ML-r²SCAN predicts that the (111) surface of CuPd7 in Fm-3m has a γ_surf of 1.51 J/m2.